Surrogate-model predictions

Calculations on ZnCr2O4(111) with a SrTl(111) overlayer with ML-predicted r2SCAN+rVV10 (remark: this method failed a lab check: work of separation) yield a W_sep of 2.39 J m⁻². With ML-predicted r2SCAN+rVV10, we obtain for TmAu(111) with a Ga(001) overlayer a W_sep of 2.38 J m⁻².